Machine-learning estimates, not calculations

[ML-r2SCAN+rVV10] monoclinic Ir₄Si₅(001) on an orthorhombic CuSbS₂(001) substrate (remark: this method failed a lab check: work of separation): ideal work of separation = 1.8 J/m^2
[ML-r2SCAN+rVV10] anti-bixbyite Mg₃P₂(110) on an orthorhombic LaYO₃(001) substrate: ideal work of separation = 1.7 J/m^2
[ML-r2SCAN+rVV10] hexagonal NbN(10-12) on an orthorhombic NbB(010) substrate: ideal work of separation = 4.2 J/m^2
[ML-r2SCAN+rVV10] tetragonal Ti₅Se₄(110) on an antifluorite K₂S(111) substrate (remark: this method failed a lab check: work of separation): ideal work of separation = 0.4 J/m^2
[ML-r2SCAN+rVV10] P6/mmm VB2(10-11) on P63/mmc Ho(0001): ideal work of separation = 3.6 J/m^2
[ML-r2SCAN+rVV10] hexagonal MoSe₂(0001) on a tetragonal FeGa₃(111) substrate: ideal work of separation = 0.7 J/m^2
[ML-r2SCAN+rVV10] film of Cr(110) on antifluorite-type Li₂O(110) (remark: this method failed a lab check: a work of adhesion's change between two substrates): ideal work of separation = 1.7 J/m^2
[ML-r2SCAN+rVV10] orthorhombic Co₂Si(001) on a cubic MnS(100) substrate (remark: this method failed a lab check: work of separation): ideal work of separation = 1.6 J/m^2
[ML-r2SCAN+rVV10] tetragonal FePt(001) on a rhombohedral LaCuO₃(01-12) substrate: ideal work of separation = 5.2 J/m^2
[ML-r2SCAN+rVV10] tetragonal Mo₅Si₃(101) on a cubic Rb₂S(111) substrate (remark: this method failed a lab check: work of separation): ideal work of separation = 1 J/m^2
[ML-r2SCAN+rVV10] Pm-3m NiAl(111) on P42/nmc HfO2(001) (remark: this method failed a lab check: work of separation): ideal work of separation = 1.4 J/m^2
[ML-r2SCAN+rVV10] C15 MgCu₂(111) on a cubic GeTe(100) substrate (remark: this method failed a lab check: work of separation): ideal work of separation = 1.7 J/m^2
[ML-r2SCAN+rVV10] P4/mmm TiAlN2(001) [rock salt (100)] on P-3m1 Ba5Nb4O15(0001) (remark: this method failed a lab check: work of separation): ideal work of separation = 1.1 J/m^2
[ML-r2SCAN+rVV10] Mg(0001) on TiSi(110) (FeB structure) (remark: this method has passed no lab check, and failed one on pairs that react): ideal work of separation = 1.5 J/m^2
[ML-r2SCAN+rVV10] monoclinic LaTaO₄(100) on a cubic CdF₂(110) substrate: ideal work of separation = 2 J/m^2
[ML-r2SCAN+rVV10] hexagonal La₁₀Si₈O₃(10-10) on a tetragonal CoPt(101) substrate: ideal work of separation = 3.1 J/m^2
[ML-r2SCAN+rVV10] hexagonal Ti(10-11) on an orthorhombic LaRh(010) substrate: ideal work of separation = 2.8 J/m^2
[ML-r2SCAN+rVV10] hexagonal WC(10-10) on a 413 MAX phase AlTi₄N₃(0001) substrate: ideal work of separation = 6.4 J/m^2
[ML-r2SCAN+rVV10] cubic TiRu(111) on a hexagonal Nb₃Te₄(10-10) substrate: ideal work of separation = 3 J/m^2
[ML-r2SCAN+rVV10] AgMg(110) on NiGe(210) (MnP structure) (remark: this method has passed no lab check, and failed one on pairs that react): ideal work of separation = 2.1 J/m^2
[ML-r2SCAN+rVV10] hexagonal La(0001) on a β-BaO₂H₂(001) substrate (remark: this method failed a lab check: work of separation): ideal work of separation = 1 J/m^2
[ML-r2SCAN+rVV10] film of Al(001) on Ta-terminated TaN(0001) (tungsten carbide type) (remark: this method has passed no lab check, and failed one on pairs that react): ideal work of separation = 4.5 J/m^2
[ML-r2SCAN+rVV10] Cmcm CaAg(111) on I4/mcm Ta2Ni(101): ideal work of separation = 2.5 J/m^2
[ML-r2SCAN+rVV10] body-centered tetragonal In(001) on a C15 YRh₂(110) substrate: ideal work of separation = 2.9 J/m^2
[ML-r2SCAN+rVV10] cubic FeCo(110) on an α-W(111) substrate: ideal work of separation = 4.8 J/m^2
[ML-r2SCAN+rVV10] cubic CsF(100) on an antifluorite K₂Te(111) substrate: ideal work of separation = 0.2 J/m^2
[ML-r2SCAN+rVV10] 1T-PtTe₂(0001) on a hexagonal Hf₅Al₃N(0001) substrate: ideal work of separation = 1.9 J/m^2
[ML-r2SCAN+rVV10] tetragonal Nb₃B₂(111) on a rutile IrO₂(101) substrate: ideal work of separation = 5 J/m^2
[ML-r2SCAN+rVV10] fcc Pd(100) on an AlB2-type YSi₂(10-10) substrate: ideal work of separation = 5.1 J/m^2
[ML-r2SCAN+rVV10] cubic ZrRh₃(100) on a tetragonal HfO₂(001) substrate (remark: this method failed a lab check: work of separation): ideal work of separation = 2.2 J/m^2
[ML-r2SCAN+rVV10] cubic HfW₂(111) on a cubic NaCl(100) substrate (remark: this method failed a lab check: work of separation): ideal work of separation = 0.6 J/m^2
[ML-r2SCAN+rVV10] hexagonal AuSn(10-10) on a cubic NbN(100) substrate: ideal work of separation = 1.1 J/m^2